Estimates, from a fitted model

Columns: ML-estimated melting point [K]; ML-estimated heat of formation [eV/atom]; ML-estimated hardness [GPa]; ML-estimated volume per atom V₀ [Å³ per atom]
Rb₃ZnBr₅: 790, -1.8, 0.380, 35.7
HP₃O₈: 650, -2.2, 4.04, 11.95
Tl₂ZnPbS₄: 930, -0.47, 1.10, 24.8
Ho₂B₅F₂₁: 550, -3.5, 2.95, 13.17
SrGeP2: 1400, -0.69, 5.8, 23.9
In₂Pt₂Bi (C2/c, monoclinic): 1100, -0.46, 3.93, 21.5
MoF₄: 660, -2.5, 3.55, 12.94